| crystal | symmetry | theory | spin-splitting coefficient α_CB [eV Å] |
|---|---|---|---|
| ZnGa2SiO6 | P21/c | ML-r²SCAN with spin–orbit coupling | 0.0000 |
| trigonal BrClHg | #156 | ML-r²SCAN with spin–orbit coupling | 0.0983 |
| orthorhombic Ca₃OSi | #74 | ML-r²SCAN with spin–orbit coupling | 0.0000 |
| rhombohedral B₄Be₃Na₆O₁₂ | #161 | ML-r²SCAN with spin–orbit coupling | 0.0259 |
| triclinic C₁₀H₁₄Cl₂N₂O₂Pd | #2 | ML-r²SCAN with spin–orbit coupling | 0.0000 |
| rhombohedral AgI₅Rb₄ | #160 | ML-r²SCAN with spin–orbit coupling | 0.0825 |
| triclinic C₁₅H₁₇Ba₃O₄ | #2 | ML-r²SCAN with spin–orbit coupling | 0.0000 |
| Sc6H7N5O4Se | P-1 | ML-r²SCAN with spin–orbit coupling | 0.0000 |
| Rb5Te3 | I4/m | ML-r²SCAN with spin–orbit coupling | 0.0000 |
| trigonal Ge₂Pd₃S₈ | #164 | ML-r²SCAN with spin–orbit coupling | 0.0000 |
| Sn3(P2O7)2 | P21/c | ML-r²SCAN with spin–orbit coupling | 0.0000 |
| tetragonal Cu₂SbScTe₄ | #121 | ML-r²SCAN with spin–orbit coupling | 0.4742 |